# Learned estimates of DFT results for known or invented materials

We ran ML-r2SCAN+rVV10 on amorphous In56Zn34Sn10 oxide (remark: a learned potential made the glass) and found that its average bond length d_avg is 2.104 Å.
When Sn₆Hf₅O₁₅ [R32] is calculated with ML-DFT (r2SCAN), the universal anisotropy index A^U is 2.9.